Approximate values: calculated results with some random noise added.

Applied to Pd migration by the interstitial mechanism in In2O3 (Ia-3, bixbyite, charge +2, unpaired electrons: 2) (remark: The lowest form's or the saddle's largest moves, in the smaller cell and then in HSE06, add up to over 0.8 Å, so HSE06's value is less sure; If the spin changes on the way, to 0 unpaired electrons, the barrier in r2SCAN could be as low as 1.35 eV; If the spin changes on the way, to 0 unpaired electrons, the barrier in HSE06 could be as low as 1.25 eV), approximate DFT (r2SCAN) gives the energy barrier for three-dimensional migration as about 1.2 eV.
Based on approximate DFT (r2SCAN), the energy barrier for three-dimensional migration for Pd hopping between interstitial positions in bixbyite indium oxide (Ia$\bar{3}$, #206, 2+ charge state, unpaired electrons: 2) (remark: The lowest form's or the saddle's largest moves, in the smaller cell and then in HSE06, add up to over 0.8 Å, so HSE06's value is less sure; If the spin changes on the way, to 0 unpaired electrons, the barrier in r2SCAN could be as low as 1.35 eV; If the spin changes on the way, to 0 unpaired electrons, the barrier in HSE06 could be as low as 1.25 eV) is estimated at about 1.7 eV.
The predicted energy barrier for migration within the (0 0 1) plane for H hopping between interstitial positions in rhombohedral yttrium oxyfluoride (R$\bar{3}$m, #166, 1+ charge state), using approximate DFT (r2SCAN), is about 0.6 eV.
For vacancy-assisted diffusion of substitutional La on Sc sites in bixbyite scandium oxide (Ia$\bar{3}$, #206, 3- charge state), the approximate hybrid DFT (HSE06) energy barrier for three-dimensional migration is about 2.7 eV.
If approximate hybrid DFT (HSE06) is used for Sc migration by the vacancy mechanism in BeO (P63mc, wurtzite, on Be's site, paired with a vacancy of Be, charge -1), the resulting energy barrier for migration within the (0 0 1) plane is about 1.92 eV.
The approximate DFT (r2SCAN) prediction for the energy barrier for three-dimensional migration of O hopping between interstitial positions in bcc niobium (Im$\bar{3}$m, #229) is 1.17 eV.
For Zr hopping between interstitial positions in α-quartz germanium dioxide (P3$_1$21, #152, 4+ charge state), the approximate hybrid DFT (HSE06) migration barrier along [0 0 1] is 0.9 eV.
The energy barrier for three-dimensional migration that approximate DFT (r2SCAN) assigns to Pt migration by the interstitial mechanism in Y2O3 (Ia-3, bixbyite, charge 0) is 1.30 eV.
For the energy barrier for three-dimensional migration of vacancy-assisted diffusion of substitutional Co on Au sites in fcc gold (Fm$\bar{3}$m, #225), approximate DFT (r2SCAN) yields about 0.9 eV.
System: vacancy-assisted diffusion of substitutional Mg on Ag sites in fcc silver (Fm$\bar{3}$m, #225); functional: approximate DFT (r2SCAN); energy barrier for three-dimensional migration: about 0.30 eV.
In the approximate hybrid DFT (HSE06) description of Si migration by the vacancy mechanism in AlN (P63mc, wurtzite, on Al's site, paired with a vacancy of Al, charge -2), the energy barrier for migration within the (0 0 1) plane is 3.42 eV.
Result for Sn migration by the interstitial mechanism in ZnSe (F-43m, zinc-blende, charge 0), approximate DFT (r2SCAN) level, energy barrier for three-dimensional migration: about 0.07 eV.
Estimated migration barrier along [0 1 0] for W hopping between interstitial positions in ordered crystalline IGZO (P2/m, #10, 6+ charge state) (remark: In r2SCAN a form with the displaced host atom further from the guest, or the host further rearranged, lies up to 2.0 eV below the lowest compact form) (approximate hybrid DFT (HSE06)): 2.17 eV.
We report the approximate DFT (r2SCAN) energy barrier for migration within the (0 0 1) plane for Na hopping between interstitial positions in hexagonal boron nitride (P6$_3$/mmc, #194, 1+ charge state) as about 0.9 eV.
The approximate DFT (r2SCAN) energy barrier for three-dimensional migration for vacancy-assisted diffusion of substitutional Mg on Ag sites in fcc silver (Fm$\bar{3}$m, #225) is 0.3 eV.
System: In hopping between interstitial positions in β-gallium oxide (C2/m, #12, 3+ charge state) (remark: In r2SCAN a form with the displaced host atom further from the guest, or the host further rearranged, lies up to 0.2 eV below the lowest compact form); functional: approximate hybrid DFT (HSE06); migration barrier along [0 1 0]: about 0.9 eV.
The energy barrier for three-dimensional migration obtained with approximate DFT (r2SCAN) for Na hopping between interstitial positions in zincblende gallium antimonide (F$\bar{4}$3m, #216, 1+ charge state) is 1.01 eV.
Within the approximate DFT (r2SCAN) approximation, the migration barrier along [0 0 1] for O hopping between interstitial positions in WC-type tantalum nitride (P$\bar{6}$m2, #187) (remark: In r2SCAN a form with the displaced host atom further from the guest, or the host further rearranged, lies up to 2.0 eV below the lowest compact form) takes the value about 4.36 eV.
